Calculated results with some random noise added

approximate HSE06 predicts that the complex formed by chlorine on the carbon site and an interstitial hydrogen atom in 4H-carborundum (P63mc) (remark: Cl_C–H_i(+4) may not be converged) has a binding energy (positive if they attract) (Cl_C(+3) + H_i(+1) → Cl_C–H_i(+4)) of -1.17 eV.

approximate HSE06 predicts that the complex formed by tin at a substitutional site and an interstitial oxygen atom in elemental silicon (Si) has a binding energy (positive if they attract) (between neutral defects) of 0.07 eV.

approximate HSE06 gives the complex formed by germanium on the zirconium site and an oxygen monovacancy in m-zirconium(IV) oxide a binding energy (positive if they attract) (Ge_Zr(-2) + v_O(0) → Ge_Zr–v_O(-2)) of 1.46 eV.

approximate HSE06 gives the complex formed by nitrogen on the oxygen site and an interstitial hydrogen atom in hexagonal lanthanum sesquioxide a binding energy (positive if they attract) (N_O(-1) + H_i(-1) → N_O–H_i(-2)) of -0.51 eV.

approximate HSE06 predicts that the complex formed by boron on the gallium site and lithium on the gallium site in gallium mononitride (GaN) has a binding energy (positive if they attract) (B_Ga(0) + Li_Ga(0) → B_Ga–Li_Ga(0)) of 0.32 eV.

approximate HSE06 predicts that the complex formed by silicon on the hafnium site and titanium on the hafnium site in ferroelectric orthorhombic hafnium(IV) oxide has a binding energy (positive if they attract) (Si_Hf(0) + Ti_Hf(0) → Si_Hf–Ti_Hf(0)) of 0.41 eV.

approximate HSE06 predicts that the complex formed by boron on the silicon site and carbon on the oxygen site in α-quartz silicon(IV) oxide (P3221) (remark: B_Si–C_O(-3) has rearranged away from the named sites; B_Si–C_O(-3) may not be converged) has a binding energy (positive if they attract) (B_Si(-1) + C_O(-2) → B_Si–C_O(-3)) of -1.68 eV.

approximate HSE06 gives the complex formed by magnesium on the indium site and nitrogen on the oxygen site in cubic diindium trioxide a binding energy (positive if they attract) (Mg_In(-1) + N_O(+2) → Mg_In–N_O(+1)) of 1.64 eV.

approximate HSE06 predicts that F on O's site next to Mg on Ga's site in beta-Ga2O3 (C2/m) has a binding energy (positive if they attract) (F_O(+1) + Mg_Ga(0) → F_O–Mg_Ga(+1)) of 0.55 eV.